Approximate values: calculated results with some random noise added.

Question: For amorphous Tm2O3 on SiGe (remark: a learned potential made the glass; this method failed its lab check; 4f levels left out), what is the hole barrier in approximate r2SCAN with hybrid band edges? Answer: 2.8 eV.
For reference, the approximate HSE06 transition level below conduction band (-1/-2) for a calcium atom occupying a tin lattice site in tetragonal rutile tin dioxide is 1.42 eV.
When the complex formed by a nitrogen atom occupying an oxygen lattice site and the magnesium vacancy in magnesium oxide (remark: N_O–v_Mg can rearrange into a lower defect) is treated with approximate PBE0, the transition level above valence band (-2/-3) is 4.52 eV.
For the hole barrier of the 6H-SiC (0001)–HfAl3 interface (remark: this method failed its lab check), approximate r2SCAN with HSE06 band edges yields 1.32 eV.
